{"formula": "amorphous Nb88Hf12 oxide", "xc": "ML-r2SCAN", "remark": "a learned potential made the glass", "static relative permittivity": 22.7}
{"formula": "non-crystalline Si0.54Y0.46OxNy (N/(N+O) = 0.4)", "xc": "ML-r2SCAN", "remark": "a learned potential made the glass", "static relative permittivity": 13.2}
{"formula": "non-crystalline TiO2-Al2O3-SiO2-B2O3 (34 mol% SiO2, 18.2 mol% Al2O3 and 7.5 mol% B2O3, balance TiO2)", "xc": "ML-r2SCAN", "remark": "a learned potential made the glass", "static relative permittivity": 8.8}
{"formula": "amorphous Co54Si32W14 oxide", "xc": "ML-r2SCAN", "remark": "a learned potential made the glass", "static relative permittivity": 8.2}